Predictions of a model fitted to DFT for possibly hypothetical materials:

formula	symmetry	system	theory	remark	result
Al3Ni3O14SbSi2	P321	missing Sb atom (v_Sb), growth conditions giving the lowest defect formation energy	ML-r²SCAN with HSE06 band edges	further charges may be stable	defect formation energy with E_F halfway between the VBM and CBM 6.31 eV
Cs8Mg3Cd9Te4S12	Pc	Er on Cd's site	an ML model of the study of a defect (r²SCAN+rVV10, against HSE06's band edges, with one trapped carrier's self-interaction removed)	further charges may be stable	defect formation energy for a midgap Fermi level, minimized over the allowed atomic chemical potentials 0.90 eV
AgCuGeHgTe4	I-4	H at an interstitial site (H_i)	an ML model of the study of a defect (r²SCAN, against HSE06's band edges)	further charges may be stable	defect formation energy for a midgap Fermi level, minimized over the allowed atomic chemical potentials 1.46 eV
ordered In0.25Al0.75As	P-43m	Be dopant on an Al site (Be_Al)	an ML model of the study of a defect (r²SCAN, against HSE06's band edges)	further charges may be stable	defect formation energy for a midgap Fermi level, minimized over the allowed atomic chemical potentials 0.05 eV